Surrogate-model predictions

Task: estimate the ML-r²SCAN+rVV10 result for Ag2MoO4(111)/AgScO2(0001).
Answer: W_sep 1.08 J m-2

Task: estimate the ML-r²SCAN+rVV10 result for Im-3m Li(100) on Pm-3n Cr3Si(100).
Answer: W_sep 2.11 J m-2

Task: estimate the ML-r²SCAN+rVV10 result for R3m MoS2(0001) on Pbam Bi2Al4O9(100).
Answer: W_sep 0.17 J m-2

Q: What does ML-r²SCAN+rVV10 give for Cu(110)/β-MoTe2(001)?
A: The W_sep is 1.26 J m-2.

Q: What does ML-r²SCAN+rVV10 give for CuAlTe2(001)/SrMg2As2(10-11)?
A: The W_sep is 0.36 J m-2.

Q: What does ML-r²SCAN+rVV10 give for Im-3m V(110) on Cmcm CaPtO3(010) (remark: this method failed a lab check: work of separation)?
A: The W_sep is 6.45 J m-2.

Q: What does ML-r²SCAN+rVV10 give for Ta(100)/Pd4S(001)?
A: The W_sep is 5.51 J m-2.

Task: estimate the ML-r²SCAN+rVV10 result for P-3m1 HfSe2(0001) on Fm-3m MgSe(100).
Answer: W_sep 0.27 J m-2